Estimated by a model fitted to DFT

Pm-3n W(111) on Pmmn Ag3Sn(100) | estimated r2SCAN+rVV10 | work of separation: 3.28 J/m2
CuAu(101) bonded to orthorhombic perovskite-structured LaScO3(001) | estimated r2SCAN+rVV10 (remark: this method failed a lab check: a work of adhesion's change between two substrates) | work of separation: 1.06 J/m2
Cr(110)/InTaO4(110) interface | estimated r2SCAN+rVV10 (remark: this method failed a lab check: work of separation) | work of separation: 2.4 J/m2
TiSe(10-10)/TiSi(110) interface | estimated r2SCAN+rVV10 | work of separation: 1.5 J/m2
Cr(110) bonded to Sn-terminated orthorhombic perovskite-structured CaSnO3(010) | estimated r2SCAN+rVV10 (remark: this method failed a lab check: a work of adhesion's change between two substrates) | work of separation: 3.35 J/m2
Ni3Se2(10-11)/V5Si3(100) interface | estimated r2SCAN+rVV10 | work of separation: 3.01 J/m2
Pt(001) bonded to scheelite-structured CaWO4(001) | estimated r2SCAN+rVV10 (remark: this method failed a lab check: a work of adhesion's change between two substrates) | work of separation: 0.76 J/m2
YP(100)/HfMo2(100) interface | estimated r2SCAN+rVV10 | work of separation: 2.43 J/m2
Mo3Si(110)/MoSi2(001) interface | estimated r2SCAN+rVV10 | work of separation: 4.74 J/m2
LaSF(001)/Li3Sb(100) interface | estimated r2SCAN+rVV10 | work of separation: 0.85 J/m2
C2/c LiTa3O8(110) on Fd-3m C(110) | estimated r2SCAN+rVV10 | work of separation: 1.12 J/m2
Be(0001) on LaPO4(010) (monazite structure) | estimated r2SCAN+rVV10 (remark: this method failed a lab check: a work of adhesion's change between two substrates) | work of separation: 0.51 J/m2
ZrCoBi(110)/AlNbO4(110) interface | estimated r2SCAN+rVV10 | work of separation: 1.64 J/m2
Na(110) on Re-ended ReB2(0001) (rhenium diboride structure) | estimated r2SCAN+rVV10 (remark: this method has passed no lab check, and failed one on pairs that react) | work of separation: 1.47 J/m2
TaSb2(10-1)/NbIr3(111) interface | estimated r2SCAN+rVV10 | work of separation: 2.46 J/m2
cubic GeTe(110)/LiAlGe(110) interface | estimated r2SCAN+rVV10 | work of separation: 1 J/m2